TcTiO4 in I41md, (110) surface, from the bulk band edges / ML-DFT-r2SCAN / IP: 6.5 eV
SrP2 in P21/c, (010) surface, from the bulk band edges / ML-DFT-HSE06 / IP: 3.2 eV